Source of all values: a machine-learned model estimating the named method's output, not calculations or measurements. Some random noise has been added.

ML-predicted HSE06 predicts the stepwise interstitial binding energy for a vacant site bordered by one B in substitutional positions in silicon with an extra Cl atom between lattice sites attached (remark: all defects neutral) to be about 4.64 eV.
The ML-predicted r2SCAN functional places the segregation energy (best interface site versus semiconductor bulk, negative values favour pile-up) for Sb on a host lattice site at the plane of contact between Ag and Si(110) (remark: an idealized interface) at about -0.92 eV.
For the first-neighbour pair formed by one Li atom in place of a host Sn atom and As substituting for O in rutile SnO2, the neutral complex binding energy expected from ML-predicted HSE06 is 7.11 eV.
The ML-predicted HSE06 functional places the complex binding energy (sum of the two neutral formation energies minus that of the neutral pair) for the 1NN complex of vanadium at a site normally held by W with one Sc atom in an interstitial position in bulk 2H-WSe2 at 1.90 eV.
Using ML-predicted HSE06, we find that the interstitial detachment energy (cost of moving the added interstitial far from the cluster, all species neutral) for the Mn interstitial attached to a vacancy decorated with two Zn on adjacent substitutional sites in Ge (Fd-3m) is 1.9 eV.
In the case of Zr-ended ZrB2(0001) (aluminium diboride structure) coated with CuAu(101), with 3.8e14 B atoms per square centimetre at the boundary (remark: this method has passed no lab check, and failed one on pairs that react), the film-substrate work of separation (including relaxation, with the impurity remaining on the surface where it is more stable) from ML-predicted r2SCAN+rVV10 is 4.2 J/m2.
In the ML-predicted r2SCAN description of an interface holding S at 7.7 atoms per nm² between Ag(111) and LaGaO3(010) (orthorhombic perovskite structure) (remark: not checked against measurements), the relaxed work of separation (impurity left on the energetically preferred surface) is about 0.7 J/m².
Using ML-predicted HSE06, we find that the pair stabilization energy (energy saved by combining two neutral defects into a neutral complex) for a single Mg atom replacing Ce as a nearest neighbour of a vacant Ce site in fluorite CeO2 is about -0.4 eV.
ML-predicted HSE06 | Na at an interstitial site immediately neighbouring one Ba atom in place of a host La atom in rhombohedral LaAlO3 | binding energy (neutral pair relative to its separate neutral parts, positive if bound) | 4.9 eV
The ML-predicted HSE06 value of the defect-pair binding energy (all species neutral, positive for attraction) for P occupying one O site and Se at a site normally held by O side by side in bixbyite In2O3 is about -0.13 eV.
What does ML-predicted HSE06 give for the pair binding strength (energy by which the neutral pair lies below its separate neutral constituents) of the first-neighbour pair formed by Sn on the Si sublattice and a single vanadium atom replacing Si in SiGe (F-43m)? 0.1 eV.
For an overlayer of Pb(001) on NiSi(011) (MnP structure) with a sheet density of 4.0e14 H atoms per cm² at the buried interface (remark: this method has passed no lab check, and failed one on pairs that react), the separation energy per unit area (after relaxation, impurity kept on the side that minimizes the energy) at the ML-predicted r2SCAN+rVV10 level of theory is 1.0 J/m2.
For a system consisting of the Nb_i defect located at the Si(110)/Hf2Cu (relaxed from COD 1524980) boundary (remark: an idealized interface), the ML-predicted r2SCAN interface segregation energy is about -2.3 eV.
We consider Pt(111) bonded to andalusite-type Al2SiO5(001) with an amount of S equivalent to 0.29 ML in between (remark: not checked against measurements), for which the ML-predicted r2SCAN relaxed separation energy per unit area is about 0.41 J/m2.
In ML-predicted HSE06, the neutral-pair binding energy (positive when the pair is more stable than its separate neutral parts) associated with the Mo_Ge substitutional defect with a single Al atom replacing Ge as its nearest neighbour in germanium is 0.1 eV.
For substitutional Ge on the Si site sitting between the amorphous Al0.6Nd0.4O1.5 film and the Si(001) surface (remark: an idealized interface; a learned potential made the glass), the interfacial segregation energy at the ML-predicted r2SCAN level of theory is -0.3 eV.
The ML-predicted HSE06 binding energy for Sb at a site normally held by S paired with one Hf atom in an interstitial position at nearest-neighbour distance in bulk 2H-WS2 (remark: all defects neutral) is 0.98 eV.
